- monoclinic BaGe6Bi2 [#12]: ML-r²SCAN+rVV10 universal anisotropy index A^U 1.07
- rhombohedral CaLaO2 (calcium lanthanum oxide) [#166]: ML-r²SCAN universal anisotropy index A^U 0.194
- triclinic Ni2CoSc2SrGe5 [#1]: ML-r²SCAN universal anisotropy index A^U 0.41
- triclinic C22H20Ag2Cl6Al4O6S2 [#2]: ML-r²SCAN+rVV10 universal anisotropy index A^U 4.0
- CoV6O15 [Cm]: ML-r²SCAN+U universal anisotropy index A^U 0.64
- Ti4Mn3H3 [P-62m]: ML-r²SCAN universal anisotropy index A^U 0.188
- triclinic Ca2YWO6 (calcium yttrium tungsten oxide) [#2]: ML-r²SCAN+U universal anisotropy index A^U 0.35
- KV6S15 [Pmc21]: ML-r²SCAN universal anisotropy index A^U 2.09
- tetragonal MoAgSi2 (molybdenum silver silicide) [#99]: ML-r²SCAN universal anisotropy index A^U 0.71
- cubic La4Pd7Ge2 (lanthanum palladium germanide) [#215]: ML-r²SCAN universal anisotropy index A^U 0.217
- orthorhombic LiCeB10 (lithium cerium boride) [#44]: ML-r²SCAN universal anisotropy index A^U 1.20
- cubic La-Zn-Ga compound La2ZnGa [#225]: ML-r²SCAN universal anisotropy index A^U 0.70
- triclinic GaIn3CaSe6S [#2]: ML-r²SCAN+rVV10 universal anisotropy index A^U 1.74
- Mg3Ti6Ga3Co4Ni4 [P2]: ML-r²SCAN universal anisotropy index A^U 0.196
- monoclinic Y2GeO5 [#14]: ML-r²SCAN+U universal anisotropy index A^U 0.82
- tetragonal Y4BAl2 [#139]: ML-r²SCAN universal anisotropy index A^U 0.63
- orthorhombic ordered Mg1.5Zn4.5Cu [#71]: ML-r²SCAN universal anisotropy index A^U 0.85
- Sc4Ga2OsPd2Se2 [Cmc21]: ML-r²SCAN universal anisotropy index A^U 0.32
- alluaudite-like Na3In2P3O12: ML-r²SCAN universal anisotropy index A^U 0.32
- Be6BN4 [P-3m1]: ML-r²SCAN universal anisotropy index A^U 0.65
- LaHfZrMn2Ni4 [I4mm]: ML-r²SCAN universal anisotropy index A^U 0.63
- orthorhombic Y-Al-Au compound YAl3Au2 [#65]: ML-r²SCAN universal anisotropy index A^U 0.32
- Ca3Ga3Si2SbO14 [P321]: ML-r²SCAN universal anisotropy index A^U 0.61
- rhombohedral SnCuAl6PaTb [#146]: ML-r²SCAN universal anisotropy index A^U 0.129